Estimated by a model fitted to DFT

compound; theory; remark; work of separation (WoS) [J m-2]
rock-salt LaBi (100)/orthorhombic NiSi (001) junction; ML-predicted r²SCAN+rVV10; -; 1.6
cubic SrTl (111)/cubic YPt3 (110) junction; ML-predicted r²SCAN+rVV10; -; 3.03
hexagonal ScB2 (10-11)/rock-salt InTe (100) junction; ML-predicted r²SCAN+rVV10; -; 1.44
P63/mmc Lu(10-10) on I4/mmm TiAl3(001); ML-predicted r²SCAN+rVV10; -; 3.14
Fm-3m Al(100) on R-3 ZnSnF6(11-20); ML-predicted r²SCAN+rVV10; this method failed a lab check: work of separation; 1.31
cubic RuAl (110)/C15 ScNi2 (110) junction; ML-predicted r²SCAN+rVV10; -; 4.26
P-3m1 Pr2O2S(0001) on Pnma ScAlO3(001); ML-predicted r²SCAN+rVV10; -; 1.38
orthorhombic ZrPtGe (101)/α-BaCu2S2 (100) junction; ML-predicted r²SCAN+rVV10; this method failed a lab check: work of separation; 2.5
I4/mcm Cr5B3(112) on Pnma TiB(101); ML-predicted r²SCAN+rVV10; -; 6.06
α-MoGe2 (100)/cubic HoTe (100) junction; ML-predicted r²SCAN+rVV10; -; 1.59
cubic HfN (100)/hexagonal TiB2 (10-11) junction; ML-predicted r²SCAN+rVV10; -; 2.65
hexagonal PtSn (10-10)/monoclinic Ta2Se3 (10-1) junction; ML-predicted r²SCAN+rVV10; -; 0.67